cubic Zn3In8Ga (Pm-3m), (111) surface by ML-DFT (r2SCAN) => surface formation energy 0.50 J m-2
rhombohedral Hf2PNSe (R-3m), (01-12) surface by ML-DFT (r2SCAN) => surface formation energy 0.86 J m-2
tetragonal TbTiPd6 (P-4n2), (100) surface by ML-DFT (r2SCAN) => surface formation energy 1.80 J m-2
orthorhombic AlGaBi2Pb4S10 (Cmc21), (100) surface by ML-DFT (r2SCAN) => surface formation energy 0.31 J m-2
monoclinic Tl3Ca2BiO6 (C2/m), (131) surface by ML-DFT (r2SCAN) => surface formation energy 0.37 J m-2
Sn6In3O (Cmc21), (001) surface by ML-r2SCAN+rVV10 => surface formation energy 0.48 J m-2
orthorhombic Ti6AlVCs (Pmn21), (014) surface by ML-DFT (r2SCAN) => surface formation energy 0.99 J m-2
triclinic SnTaF6 (P-1), (01-1) surface by ML-r2SCAN+U => surface formation energy 0.09 J m-2
triclinic Y4Ir9Al24 (P-1), (03-1) surface by ML-DFT (r2SCAN) => surface formation energy 1.70 J m-2
rhombohedral Y2Sc3GaAg7 (R3m), (01-12) surface by ML-DFT (r2SCAN) => surface formation energy 1.19 J m-2
trigonal Na2Zr(PO4)2 (P-3), (11-21) surface by ML-r2SCAN+rVV10 => surface formation energy 0.76 J m-2
NdPdGe2 (Cmcm), (131) surface by ML-DFT (r2SCAN) => surface formation energy 0.98 J m-2